Machine-learning estimates for materials that may not exist (not first-principles results)

[ML-r2SCAN+rVV10] P63/mcm Ta5N6 (0001)/Fm-3m Cs2PbCl6 (110) (remark: this method failed a lab check): ideal work of separation (W_sep) = 2.61 J/m²
[ML-r2SCAN+rVV10 with HSE06 band edges] I41/a CaZnF4 (001)/Fm-3m TbN (100) junction (remark: 4f levels left out): band offset VBM(film) − VBM(substrate) = -5.58 eV
[ML-r2SCAN+rVV10] Cs2Na2GaSi2S8 (Cm): effective mass (holes) = 4.9 m_0
[ML-DFT-r2SCAN] Al3AsO6 (C2/c): effective mass (holes) = 3.18 m_0